{"compound": "a-Ga10Si6Se41Te43", "method": "ML-HSE06", "remark": "a learned potential made the glass", "predicted gap without tail states [eV]": 1.49}
{"compound": "Sr3Ge2Sb4", "space_group": "Cc", "system": "interstitial Na, in the growth that favours it most", "method": "ML-r2SCAN+rVV10 with HSE06 band edges", "remark": "further charges may be stable", "formation energy with Fermi level in mid gap [eV]": 0.73}